Surrogate-model predictions

monoclinic ZrO2 (P21/c), Be on the Zr sublattice as a nearest neighbour of the C_O substitutional defect
functional: ML-predicted HSE06
binding energy (positive if they attract) (between neutral defects): 6.09 eV

ceria (CeO2), As at an O site next to Ti on the Ce site
functional: ML-predicted HSE06
remark: shallow levels aren't counted
thermodynamic charge transition level (+5/+3) from the valence band: 1.5 eV